Approximate values from a learned model for known or invented materials (not first-principles results)

ML-DFT (r2SCAN) run on Ti₀.₄₄Ta₀.₂₂N₀.₃₄ glass (remark: a learned potential made the glass) finished: ρ = 8.20 g/cm^3
ML-r2SCAN+rVV10 run on amorphous Si54Al42B4 oxynitride with 39% N (remark: a learned potential made the glass) finished: ρ = 2.86 g/cm^3
ML-r2SCAN+rVV10 run on Bi₀.₅₁Sr₀.₄₆Ge₀.₀₃O₁.₂₉ glass (remark: a learned potential made the glass) finished: ρ = 6.46 g/cm^3
ML-r2SCAN+rVV10 run on Hf₀.₈₅Sr₀.₁₅O₁.₈₅ glass (remark: a learned potential made the glass) finished: ρ = 8.66 g/cm^3